# A fitted model's guesses for materials that may not exist

compound & theory & remark & effective work of adhesion min(W_sep, 2γ_metal) [J/m²] \\
\hline
BaWO₄(101)/Pt(001) interface & ML-r²SCAN+rVV10 & this method failed a lab check & 0.7 \\